At the ML-r2SCAN+rVV10 level, MgCdZn2S4 (11-1) [Cm, No. 8] shows an IP of 6.45 eV. At the ML-r2SCAN level, a Lu contact on GaN(0001) shows an interfacial energy per unit area (γ_int) of -4.30 J m⁻². At the ML-r2SCAN+rVV10 level, a VS2 contact to single-layer MoSi2N4 shows an unrelaxed separation energy per unit area of 0.32 J m⁻². According to ML-HSE06 + spin-orbit coupling, the In0.125Al0.4375Ga0.4375Sb/Al0.6875Ga0.3125As0.25Sb0.75 heterojunction, (110) orientation, at the in-plane lattice constant of InAs (remark: this method failed a lab check) has a valence-band offset (In0.125Al0.4375Ga0.4375Sb minus Al0.6875Ga0.3125As0.25Sb0.75) of 0.30 eV. According to ML-r2SCAN+rVV10, Ba8As2N3 [P2/c, No. 13] has a plasma energy ħω_p of 0.87 eV. At the ML-r2SCAN+rVV10 on a learned potential's paths level, Al migration by the interstitial mechanism in Al4SbAs3 [P-43m] (charge: 3, path: the easiest) shows a barrier height for migration of 0.82 eV. At the ML-r2SCAN+D4 level, Sb8Se3 (01-18) [R-3m, No. 166] shows a work function Φ of 4.30 eV. At the ML-HSE06 + spin-orbit coupling level, In0.4375Ga0.5625As0.375Sb0.625/AlAs0.125P0.875 on GaAs(001) (remark: this method failed a lab check) shows a conduction-band offset (AlAs0.125P0.875 minus In0.4375Ga0.5625As0.375Sb0.625) of -0.15 eV. At the ML-r2SCAN level, Hf3Sc/HfO2 (remark: a learned potential made the glass) shows an unrelaxed interfacial separation energy per unit area of 3.93 J m⁻². At the ML-HSE06 level, a mercury antisite on the sulfur site (HgS) in In2HgS4 [Pnma, No. 62] (remark: further charges may be stable) shows a (0/1-) defect level above the top of the valence band of 1.85 eV. According to ML-HSE06, Ba2YInTe5 [Cmc21, No. 36] has a high-frequency dielectric constant of 7.25. According to ML-r2SCAN+rVV10, amorphous C73B27 (density 2.504 g/cm³) (remark: a learned potential made the glass) has a per-atom formation energy of 0.49 eV atom⁻¹. At the ML-r2SCAN+rVV10 level, WP2(010) on HfGa3(112) [I4/mmm] (remark: this method failed a lab check) shows a separation work of 1.93 J m⁻². At the ML-r2SCAN+rVV10 level, BaSrSiSe4 [Immm, No. 71] shows an effective mass of holes of 0.81 m_0. According to ML-r2SCAN+rVV10 with HSE06 band edges, the GaAs(110)/Cd2GeAs4(100) heterointerface has a valence-band offset (GaAs minus Cd2GeAs4) of -0.18 eV. At the ML-HSE06 + spin-orbit coupling level, the In0.25Ga0.75P/Al0.25Ga0.75As0.625Sb0.375 heterojunction, (110) orientation, at the in-plane lattice constant of GaAs (remark: this method failed a lab check) shows a valence-band offset (In0.25Ga0.75P minus Al0.25Ga0.75As0.625Sb0.375) of -0.87 eV.